Approximate values: calculated results with some random noise added.

The migration barrier (in all three dimensions) that approximate HSE assigns to Ru migration by the interstitial mechanism in Ge (Fd-3m, diamond-cubic, charge 0, unpaired electrons: 2) is 0.5 eV.
If approximate HSE is used for Va_N–O_N in beta-silicon nitride, the resulting binding energy (positive if they attract) (O_N(+1) + v_N(+1) → O_N–v_N(+2)) is about -0.78 eV.
Going by approximate r²SCAN, the transition level above valence band (+6/+5) for S_O–Fe_Ga in monoclinic gallium oxide (remark: Fe_Ga–S_O(+6) may not be converged; Fe_Ga–S_O(+5) may not be converged; the host may rearrange around Fe_Ga–S_O(+5); the host may rearrange around Fe_Ga–S_O(+6)) should be about -0.2 eV.
Q: What is the approximate HSE transition level above valence band (+1/-1) for O_i–H_i in bixbyite indium oxide? A: 1.43 eV.
With the approximate HSE06 with spin–orbit coupling functional, the shift of the electron barrier for B_Si at the a-Hf0.50Si0.50/Si contact (plane 4, site 2, 4 Si neighbours, sample 1) works out to about 0.9 eV.
Checked the approximate r²SCAN segregation energy (from the interior of GaAs) for Sb in place of As at the interface of AlAs on GaAs(001) (1.56×10¹⁴ per cm²) and got about 0.0 eV.
The value we adopt for the approximate PBE0 transition level above valence band (-1/-2) of La on Ca's site next to a vacancy of F in CaF2 (Fm-3m) is about 9.39 eV.
Result for the cubic LaAlO3(100)/tetragonal SrO2(001) interface, approximate r2SCAN+rVV10 with HSE06 band edges level, valence offset (film less substrate): -0.13 eV.
The table lists the approximate r2SCAN (VASP, relaxed, k points: 3) segregation energy from the bulk for the Ga-doped a-Ti0.50Si0.50/Si contact (wide-cell sample 3, dopant on Si site 3 in plane 5, with 4 Si neighbors) as -0.69 eV.
For Va_N–C_N in aluminum nitride (AlN), approximate PBE0 gives the binding energy (positive if they attract) (C_N(0) + v_N(+3) → C_N–v_N(+3)) as -0.1 eV.
In this work, the transition level above valence band (+3/+2) for Sc_Zr–N_O in monoclinic zirconia (remark: the host may rearrange around N_O–Sc_Zr(+3)) at the approximate r²SCAN level is 0.1 eV.
Within approximate HSE, the migration barrier (along [0 0 1]) for Pt_i migration in germanium dioxide (GeO2) (P42/mnm, rutile, q=+2) comes to 0.8 eV.
Entry for interstitial vanadium diffusion in tin dioxide (SnO2) (P42/mnm, rutile, q=+3, unpaired electrons: 2): approximate r²SCAN upper bound on the migration barrier (in all three dimensions) = 1.63 eV.
Our approximate r²SCAN estimate of the transition level above valence band (0/-2) for Y_Hf–Y_Hf in ordered Hf0.5Zr0.5O2 (Pc, long-range-ordered alloy) is about -0.3 eV.
The approximate r²SCAN number for the activation energy of diffusion of migration of the Ge_Ni–Va_Ni pair in nickel (Ni) is 2.4 eV.
For the transition level above valence band (-5/-6) for Ta_Hf–Al_Hf in o-hafnium oxide (Pca21) (remark: some electrons of Al_Hf–Ta_Hf(-5) may be the host's own; Al_Hf–Ta_Hf(-5) may not be converged; some electrons of Al_Hf–Ta_Hf(-6) may be the host's own; Al_Hf–Ta_Hf(-6) may not be converged), the approximate PBE0 value is about 5.6 eV.
